Estimated by a model fitted to DFT

When cubic TmAu (110) on rhombohedral RbTbS2 (10-14) is calculated with ML-predicted r²SCAN+rVV10 (remark: this method failed a lab check: work of separation), the work of separation is 1.23 J/m².

When cubic LaNi2 (100) on tetragonal Pd4Se (001) is calculated with ML-predicted r²SCAN+rVV10, the work of separation is 4.17 J/m².

We ran ML-predicted r²SCAN+rVV10 on monoclinic CuAl (001) on rhombohedral Pt2Te3 (0001) and found that its work of separation is 1.13 J/m².

When C49 ZrSi2 (021) on hexagonal Co (0001) is calculated with ML-predicted r²SCAN+rVV10, the work of separation is 3.48 J/m².

We ran ML-predicted r²SCAN+rVV10 on C2/m Ni3Sn4(001) on Cc Ga2Se3(010) (remark: this method failed a lab check: work of separation) and found that its work of separation is 1 J/m².

When Pbca ZnAs(100) on P-3m1 La2O3(01-11) is calculated with ML-predicted r²SCAN+rVV10, the work of separation is 0.72 J/m².

When bcc W (110) on hexagonal Ru2B3 (10-11) is calculated with ML-predicted r²SCAN+rVV10, the work of separation is 5.55 J/m².

When cubic CdS (110) on tetragonal Sm2O2Te (103) is calculated with ML-predicted r²SCAN+rVV10, the work of separation is 0.72 J/m².